To the reader: each result here is what a machine-learned model estimates the named functional would give, not a calculation or measurement. Some random noise has been added.

What does surrogate HSE06 give for the pair binding energy of a vacant Te site as a nearest neighbour of a single Bi atom replacing Te in monolayer MoTe2 (remark: all defects neutral)? 0.29 eV.
Q: What is the surrogate r2SCAN interface segregation energy (lowest-energy interface site minus semiconductor bulk site) for one Bi atom in place of a host Si atom at an interface site in the HfIr3/Si(001) stack (remark: an idealized interface)? A: about -1.2 eV.
The surrogate HSE06 functional places the pairing energy (isolated neutral defects minus neutral pair, positive if bound) for GaN containing the F interstitial and substitutional C on the N site as nearest neighbours at 1.2 eV.
With the surrogate HSE06 functional, the binding energy (energy released when two neutral defects form a neutral pair) for an empty O lattice site immediately neighbouring Pd occupying one Al site in LaAlO3 (R-3c) works out to 2.7 eV.
Here the solute segregation energy (energy with the dopant at its preferred interface site less that with it in the semiconductor) for a single N atom replacing Si located at the Si(110)/TaV2 boundary (remark: an idealized interface) is given by surrogate r2SCAN as -2.23 eV.
Note that the surrogate HSE06 defect-defect binding energy for an interstitial Na atom in the first coordination shell of a vacancy left by a missing Hf atom in polar orthorhombic HfO2 (remark: all defects neutral) is 8.0 eV.
If surrogate HSE06 is used for Br substituting for O in the first coordination shell of C at a site normally held by Cu in cuprite Cu2O, the resulting pair dissociation energy (energy needed to split the neutral pair into isolated neutral defects) is 0.6 eV.
With surrogate r2SCAN, the relaxed separation work for the interface between W(110) and Pd2Si(10-11) (Fe2P structure) containing C at 0.83 monolayer coverage (remark: not checked against measurements) is 1.9 J/m².
We consider a substitutional N atom at the interface between NbB2 (AlB2 type) and Si(110) (remark: an idealized interface), for which the surrogate r2SCAN interfacial segregation energy is about -2.2 eV.
